Neural-network predictions for materials that may not exist (not calculations)

When Pd5Au5In2 (C2/m) is calculated with ML-r2SCAN, the plasma energy ħω_p is 5.85 eV.